Machine-learning estimates, not calculations

[ML-predicted r2SCAN+rVV10] P (010)/CdZnTe₂ (100) [zincblende (110)] interface: work of separation per unit area = 0.3 J/m^2
[ML-predicted r2SCAN+rVV10] Tc (101̄1)/ZrAl₃ (101) interface: work of separation per unit area = 4.3 J/m^2
[ML-predicted r2SCAN+rVV10] Pnma CoB(110) on I4/mcm TiSb2(110): work of separation per unit area = 2.8 J/m^2
[ML-predicted r2SCAN+rVV10] BaNbO₃ (111)/Hf (0001) interface: work of separation per unit area = 2.7 J/m^2
[ML-predicted r2SCAN+rVV10] Pd (100)/tetragonal MoO₂ (100) interface: work of separation per unit area = 1.6 J/m^2
[ML-predicted r2SCAN+rVV10] Ti (101̄0)/Ca₃SnO (110) interface (remark: this method failed a lab check: work of separation): work of separation per unit area = 1.7 J/m^2
[ML-predicted r2SCAN+rVV10] PtAl (100)/ferroelectric orthorhombic ZrO₂ (110) interface (remark: this method failed a lab check: work of separation): work of separation per unit area = 1.7 J/m^2
[ML-predicted r2SCAN+rVV10] Hf₅Te₄ (110)/monoclinic ZrO₂ (110) interface (remark: this method failed a lab check: work of separation): work of separation per unit area = 1.2 J/m^2
[ML-predicted r2SCAN+rVV10] Ti₂GaN (0001)/Rb₂Te (111) interface (remark: this method failed a lab check: work of separation): work of separation per unit area = 1 J/m^2
[ML-predicted r2SCAN+rVV10] Lu₂Si₂O₇ (010)/BaI₂ (001) interface: work of separation per unit area = 0.7 J/m^2
[ML-predicted r2SCAN+rVV10] Pt₃Si (101̄)/Bi₂Al₄O₉ (100) interface (remark: this method failed a lab check: work of separation): work of separation per unit area = 1.4 J/m^2
[ML-predicted r2SCAN+rVV10] film of Pt (111) on Al-terminated aluminium diboride-structured AlB₂ (0001) (remark: this method has passed no lab check, and failed one on pairs that react): interface separation energy = 4.8 J/m^2
[ML-predicted r2SCAN+rVV10] P2/c ZnWO4(110) on P-3m1 Ac2O3(0001): work of separation per unit area = 1.9 J/m^2
[ML-predicted r2SCAN+rVV10] ZrSi₂ (010)/Ba₂Nb₅O₉ (001) interface: work of separation per unit area = 2 J/m^2
[ML-predicted r2SCAN+rVV10] film of Tl (0001) on ruthenium diboride-structured RuB₂ (110) (remark: this method has passed no lab check, and failed one on pairs that react): interface separation energy = 1.5 J/m^2
[ML-predicted r2SCAN+rVV10] SrSnO₃ (010)/CdGeAs₂ (100) interface: work of separation per unit area = 1.2 J/m^2
[ML-predicted r2SCAN+rVV10] Mg₂Sn (111)/Mg₃Sb₂ (0001) interface: work of separation per unit area = 1.4 J/m^2
[ML-predicted r2SCAN+rVV10] P21/m HfTe3(001) on Im-3m Nb(110): work of separation per unit area = 1.9 J/m^2
[ML-predicted r2SCAN+rVV10] P-4m2 AlInAs2(112) [zincblende (110)] on Fd-3m ZnAl2O4(110): work of separation per unit area = 1.5 J/m^2
[ML-predicted r2SCAN+rVV10] LaZn₅ (0001)/CaMg₂Sb₂ (0001) interface (remark: this method failed a lab check: work of separation): work of separation per unit area = 1.3 J/m^2
[ML-predicted r2SCAN+rVV10] Al(111) on Mo2C(101) (ζ-Fe2N structure) (remark: this method has passed no lab check, and failed one on pairs that react): interface separation energy = 3.4 J/m^2
[ML-predicted r2SCAN+rVV10] cubic La (100)/Hf₃Te₂ (001) interface: work of separation per unit area = 1.5 J/m^2
[ML-predicted r2SCAN+rVV10] Pd₄Se (100)/ScPt₃ (110) interface: work of separation per unit area = 3.6 J/m^2
[ML-predicted r2SCAN+rVV10] Cd (101̄0)/WSe₂ (0001) interface (remark: this method failed a lab check: work of separation): work of separation per unit area = 0.4 J/m^2